Machine-learning estimates, not calculations

According to surrogate r²SCAN+rVV10, P6/mmm CoSn(0001) on Pmmn Cu3Sn(100) has an interfacial work of separation of 3.35 J/m².

According to surrogate r²SCAN+rVV10, CuAlTe$_{2}$(001) on top of Ba$_{2}$In$_{2}$O$_{5}$(100) has an interfacial work of separation of 2.93 J/m².

At the surrogate r²SCAN+rVV10 level, LaTe(100) on top of Nb$_{3}$S$_{4}$(11$\bar{2}$0) shows an interfacial work of separation of 1.14 J/m².

At the surrogate r²SCAN+rVV10 level, RuSb$_{2}$(101) on top of SnO$_{2}$(100) shows an interfacial work of separation of 1.08 J/m².

According to surrogate r²SCAN+rVV10, Pt(111) on top of CaMg$_{2}$As$_{2}$(0001) (remark: this method failed a lab check: work of separation) has an interfacial work of separation of 2.21 J/m².

According to surrogate r²SCAN+rVV10, Cu$_{3}$Al(001) on top of SrCO$_{3}$(100) (remark: this method failed a lab check: work of separation) has an interfacial work of separation of 0.86 J/m².

At the surrogate r²SCAN+rVV10 level, Ti(10$\bar{1}$0) on top of ZrN(100) shows an interfacial work of separation of 3.3 J/m².

At the surrogate r²SCAN+rVV10 level, RhTe(10$\bar{1}$0) on top of NiAl(110) shows an interfacial work of separation of 1.95 J/m².

According to surrogate r²SCAN+rVV10, CuAl$_{2}$(110) on top of Ta$_{2}$GaC(0001) has an interfacial work of separation of 4.04 J/m².

According to surrogate r²SCAN+rVV10, RbTmO$_{2}$(10$\bar{1}$4) on top of CaCl$_{2}$(010) has an interfacial work of separation of 0.52 J/m².

At the surrogate r²SCAN+rVV10 level, TaB(111) on top of Gd$_{2}$BiO$_{2}$(001) shows an interfacial work of separation of 2.69 J/m².

According to surrogate r²SCAN+rVV10, NiAl(110) on top of ThP(100) has an interfacial work of separation of 1.99 J/m².

At the surrogate r²SCAN+rVV10 level, Ti(0001) on top of Ni$_{2}$B(101) shows an interfacial work of separation of 5.32 J/m².

At the surrogate r²SCAN+rVV10 level, TiAl(101) on top of Y$_{3}$Ge$_{4}$(001) shows an interfacial work of separation of 2.4 J/m².

At the surrogate r²SCAN+rVV10 level, TiW(111) [bcc (111)] on top of BiO$_{2}$(100) (remark: this method failed a lab check: work of separation) shows an interfacial work of separation of 7.62 J/m².

According to surrogate r²SCAN+rVV10, Co$_{2}$MnSi(110) on top of Sn(110) has an interfacial work of separation of 2.36 J/m².